A fitted model's guesses for materials that may not exist:

ML-r2SCAN run on Pt2Mo6Sn4Ga3La (No. 123) finished: reflectance trough wavelength = 521 nm
ML-r2SCAN run on Ru6V5Y (No. 65) finished: reflectance trough wavelength = 591 nm